Surrogate-model predictions for real and hypothetical materials:

## tetragonal Rh3PdPt4 (I4/mmm, No. 139)
ML-r²SCAN results
elastic constant (C12): 193 GPa